AlSb/AlAs on GaSb(001) by ML-HSE06 + spin-orbit coupling (remark: this method failed a lab check) => hole barrier from the first layer into the second 0.4 eV
Nb2BiBaO3N3(2-1-13) [R3, rhombohedral] by ML-r2SCAN meta-GGA => surface energy 1.1 J/m²
Ba0.5Sr0.5Hf0.5Sn0.5O3/BaSn0.25Zr0.75O3 interface (substrate: LaInO3(001)) by an ML model of a dielectric-dependent hybrid + spin-orbit coupling (remark: this method failed a lab check) => electron barrier from the first layer into the second -0.8 eV
CsF(100) deposited on La2Zr2O7(110) by ML-r²SCAN+rVV10 (remark: this method failed a lab check) => work of separation 0.6 J/m²
PaDyO4(111) [P42/mmc, tetragonal] by ML-r²SCAN+U (remark: 4f levels left out) => ionization energy 6.5 eV
Sb(0001) on Hf-ended SrHfO3(010) (orthorhombic perovskite structure) by ML-r²SCAN+rVV10 with HSE06 band edges => electron barrier 3.4 eV
Fm-3m BaS(100) on Fm-3m LaP(100), fit 2 by ML-r²SCAN+rVV10 with HSE06 band edges => valence offset (film less substrate) -1.8 eV
gallium arsenide (GaAs) [F-43m, cubic], (110)-oriented surface, from the bulk band edges by ML-HSE06 hybrid DFT => ionization energy 5.3 eV
Hf3W3N2O12 [R-3m] by ML-r2SCAN meta-GGA => electron effective mass 1.5 electron masses
Cd0.5Hg0.5S/In0.875Al0.125As0.4375P0.5625 interface (substrate: InAs0.75P0.25(110)) by ML-HSE06 + spin-orbit coupling (remark: this method failed a lab check) => hole barrier from the first layer into the second -0.6 eV
Ga0.12Se0.6S0.28 glass by ML-r²SCAN+D3 (remark: a learned potential made the glass) => predicted gap without tail states 1.4 eV
BaGd2O4 [Cmcm] by ML-r2SCAN meta-GGA => bulk modulus 115 GPa